Learned estimates of DFT results for materials that may not exist (not calculations).

1. titanium tin selenide (Ti4SnSe8) in P-3m1, No. 164: ML-r2SCAN+rVV10 B_0 40.8 GPa
2. copper gallium rhodium oxide (CuGaRhO4) in P4_122, No. 91: ML-r2SCAN B_0 187 GPa
3. BiTe24Pd8Pb7 in R-3m, No. 166: ML-r2SCAN+U B_0 40.9 GPa
4. Mg3Sc6Nb6AlCr5 in P3121: ML-r2SCAN B_0 84 GPa